Estimates from a network trained on simulations for possibly hypothetical materials (not first-principles results)

formula, space group, case, functional, remark, result
CaSn2(OH)6, R-3, Sn on Ca's site, ML-r2SCAN with HSE06 band edges, further charges may be stable, charge-state transition level (0/-1) referenced to the VBM 3.23 eV
Li4Ca15H27Pt18, P-3, -, ML-r2SCAN, -, incompressibility 80 GPa
C12H9FS2O, P21, -, ML-r2SCAN+rVV10, -, average electron effective mass 5.9 m_0
Fm-3m HoS(100) on R-3c CaCO3(10-11), -, -, ML-r2SCAN+rVV10 with HSE06 band edges, this method failed a lab check; 4f levels left out, electron injection barrier 1.50 eV
Ta(110) coating on N-terminated ε-Fe2N-type Ta2N(11−21), -, -, ML-r2SCAN+rVV10, this method failed a lab check, work of separation (WoS) 4.32 J/m²
Ac3AlO6, Cmc21, (111) surface, ML-r2SCAN, -, E_surf 0.90 J/m²
Cu(001) on Sn-ended SrSnO3(010) (orthorhombic perovskite structure), -, -, ML-r2SCAN+rVV10, this method failed a lab check, work of separation (WoS) 1.74 J/m²
Ga4Sr7As9, Pmmn, -, ML-r2SCAN+rVV10, -, heat of formation -1.10 eV per atom
PdSm4O7, P-1, -, ML-r2SCAN, -, average electron effective mass 1.06 m_0
Cr2MnAgN8, C2/m, -, ML-HSE06, -, predicted energy band gap 0.00 eV
amorphous Al43Si28N29 at 3.075 g/cm³, -, -, ML-r2SCAN+rVV10, a learned potential made the glass, Young's modulus (Y) 237 GPa
Al2CuS4, Fd-3m, "neutral Cu vacancy (V_Cu), under copper-rich conditions", ML-r2SCAN, -, energy of formation 2.03 eV
Al0.125Ga0.875As0.375P0.625–HgTe heterointerface grown on GaAs(110), -, -, ML-HSE06 + SOC, this method failed a lab check, valence band offset (Al0.125Ga0.875As0.375P0.625 relative to HgTe) -1.27 eV
Al0.9375Ga0.0625As–In0.0625Al0.6875Ga0.25As heterointerface grown on GaAs0.6875P0.3125(001), -, -, ML-HSE06 + SOC, this method failed a lab check, conduction band offset (In0.0625Al0.6875Ga0.25As relative to Al0.9375Ga0.0625As) 0.11 eV
SnMg2GeP4, I-4, -, ML-r2SCAN+rVV10, without LO-TO splitting, highest Γ-point phonon frequency 385 1/cm
Fm-3m Ag(110) on P-3m1 CaI2(0001), -, -, ML-r2SCAN+rVV10, this method failed a lab check, work of interfacial separation 0.35 J/m²